{"compound": "non-crystalline Zn0.48Hf0.19Nb0.19Ge0.14O1.61", "method": "ML-r²SCAN", "remark": "a learned potential made the glass", "static dielectric constant": 15.9}
{"compound": "non-crystalline Ge0.25Sb0.34Te0.23Se0.18", "method": "ML-r²SCAN", "remark": "a learned potential made the glass", "static dielectric constant": 34.0}
{"compound": "non-crystalline In0.75Ba0.25O1.38", "method": "ML-r²SCAN", "remark": "a learned potential made the glass", "static dielectric constant": 15.1}
{"compound": "non-crystalline Al0.45Si0.42Ge0.13O1.77", "method": "ML-r²SCAN", "remark": "a learned potential made the glass", "static dielectric constant": 5.83}